Rough figures, taken from calculations and perturbed at random

With approximate HSE06, we obtain for the C_Si-N_i complex in silicon a binding energy, neutral complex from neutral partners of 0.51 eV.